{"compound": "O-doped Pd at 800 K", "method": "ML-r²SCAN", "GB segregation free energy [eV]": -0.51}
{"compound": "H-doped Cu at 750 K", "method": "ML-r²SCAN", "GB segregation free energy [eV]": -0.20}
{"compound": "Mg-doped Al at 900 K", "method": "ML-r²SCAN", "GB segregation free energy [eV]": -0.31}
{"compound": "Co-doped Ru at 650 K", "method": "ML-r²SCAN", "GB segregation free energy [eV]": -0.33}
{"compound": "P-doped Mo at 700 K", "method": "ML-r²SCAN", "GB segregation free energy [eV]": -1.78}
{"compound": "Y-doped Ti at 750 K", "method": "ML-r²SCAN", "GB segregation free energy [eV]": -0.25}
{"compound": "In in Ru at 800 K", "method": "ML-r²SCAN", "GB segregation free energy [eV]": -0.73}
{"compound": "Re in Pd at 700 K", "method": "ML-r²SCAN", "GB segregation free energy [eV]": -0.17}
{"compound": "K-doped Rh at 450 K", "method": "ML-r²SCAN", "GB segregation free energy [eV]": -1.76}
{"compound": "Ga-doped Ir at 550 K", "method": "ML-r²SCAN", "GB segregation free energy [eV]": -0.43}
{"compound": "Re-doped Pt at 600 K", "method": "ML-r²SCAN", "GB segregation free energy [eV]": -0.01}
{"compound": "Sn-doped Ta at 650 K", "method": "ML-r²SCAN", "GB segregation free energy [eV]": -0.44}
{"compound": "B in Rh at 450 K", "method": "ML-r²SCAN", "GB segregation free energy [eV]": -1.22}
{"compound": "Mg-doped Al at 550 K", "method": "ML-r²SCAN", "GB segregation free energy [eV]": -0.32}
{"compound": "W-doped Al at 450 K", "method": "ML-r²SCAN", "GB segregation free energy [eV]": -0.36}
{"compound": "Li-doped Co at 700 K", "method": "ML-r²SCAN", "GB segregation free energy [eV]": -0.23}
{"compound": "Sn-doped Cu at 450 K", "method": "ML-r²SCAN", "GB segregation free energy [eV]": -0.63}
{"compound": "fluorine in hexagonal close-packed cobalt at 750 K", "method": "ML-r²SCAN", "GB segregation free energy [eV]": -1.11}
{"compound": "Re-doped W at 600 K", "method": "ML-r²SCAN", "GB segregation free energy [eV]": -0.57}
{"compound": "Si-doped Ni at 400 K", "method": "ML-r²SCAN", "GB segregation free energy [eV]": -0.43}
{"compound": "vanadium in hexagonal close-packed cobalt at 800 K", "method": "ML-r²SCAN", "GB segregation free energy [eV]": -0.16}
{"compound": "As-doped Ti at 800 K", "method": "ML-r²SCAN", "GB segregation free energy [eV]": -0.46}
{"compound": "Ca in Rh at 900 K", "method": "ML-r²SCAN", "GB segregation free energy [eV]": -1.17}
{"compound": "Ca in Ni at 600 K", "method": "ML-r²SCAN", "GB segregation free energy [eV]": -1.62}